Throughout this document, values are a machine-learned model's estimates of what the named functional would produce, not calculations or measurements. Some random noise has been added.

At the ML-estimated HSE06 level, the defect-defect binding energy for a complex of one Cd atom in place of a host C atom and one Ba atom in place of a host C atom at nearest-neighbour separation in C (Fd-3m) (remark: all defects neutral) is 1.72 eV.
Going by ML-estimated HSE06, the association energy (energy released on pairing, with all species neutral) for the 1NN complex of the O monovacancy with an empty Si lattice site in ZrSiO4 (I41/amd) should be 7.9 eV.
With the ML-estimated HSE06 functional, the binding energy (separated minus paired, all defects neutral) for the nearest-neighbour configuration of interstitial Ag and the Cu interstitial in bulk 2H-WSe2 works out to 0.5 eV.
The pair binding energy that ML-estimated HSE06 assigns to the Co interstitial immediately neighbouring the V_O defect in bixbyite Sc2O3 (remark: all defects neutral) is about 2.3 eV.
For Li at a site normally held by Cu as a nearest neighbour of H occupying one O site in Cu2O, ML-estimated HSE06 gives the pairing energy (isolated neutral defects minus neutral pair, positive if bound) as 0.1 eV.
The ML-estimated HSE06 functional places the binding energy (separated minus paired, all defects neutral) for a pair of adjacent defects in HfO2 (Pca21) comprising the vanadium-on-Hf substitution and one P atom in place of a host O atom at 4.6 eV.
We report the ML-estimated HSE06 binding energy (drop in energy from two distant neutral defects to one neutral pair) for the Na_B substitutional defect paired with Mo at an interstitial site at nearest-neighbour distance in BAs (F-43m) as 3.5 eV.
The ML-estimated HSE06 result for the neutral-pair binding energy of the Pt_i defect with Se on the O sublattice as its nearest neighbour in bixbyite In2O3 is 1.1 eV.
Our ML-estimated HSE06 estimate of the neutral-state binding energy for the first-neighbour pair formed by the Ge-on-Ga substitution and a single C interstitial in GaP is about 1.3 eV.
We report the ML-estimated HSE06 pairwise binding energy for the O monovacancy and a single Te atom replacing O on neighbouring sites in zircon, ZrSiO4 (remark: all defects neutral) as about 1.3 eV.
Here the pair stabilization energy (energy saved by combining two neutral defects into a neutral complex) for the 1NN complex of an interstitial Zr atom with the F_i defect in SiC (P63mc) is given by ML-estimated HSE06 as 3.3 eV.
We consider a pair of adjacent defects in MgO comprising Br on the O sublattice and Se on the O sublattice, for which the ML-estimated HSE06 pair stabilization energy (energy saved by combining two neutral defects into a neutral complex) is about 0.4 eV.
Entry for the first-neighbour pair formed by one Se atom in place of a host As atom and an extra Mn atom between lattice sites in BAs: ML-estimated HSE06 binding energy (cost of moving the two defects far apart, all species neutral) = 0.42 eV.
Here the neutral-pair binding energy for the first-neighbour pair formed by one Re atom in place of a host Si atom and an interstitial Mn atom in Si2N2O (Cmc21) is given by ML-estimated HSE06 as about 6.02 eV.
[ML-estimated HSE06] The complex binding energy (sum of the two neutral formation energies minus that of the neutral pair) for Be occupying one N site immediately neighbouring As substituting for Si in Si2N2O (Cmc21) is 5.4 eV.
Within ML-estimated HSE06, the neutral binding energy (referenced to the two isolated neutral defects, positive if pairing is favoured) for a single H interstitial adjacent to Cl at a site normally held by P in zinc-blende GaP comes to about 1.4 eV.
The ML-estimated HSE06 value of the complex binding energy (sum of the two neutral formation energies minus that of the neutral pair) for monolayer WSe2 containing Bi at a site normally held by Se and substitutional As on the W site as nearest neighbours is about 0.81 eV.
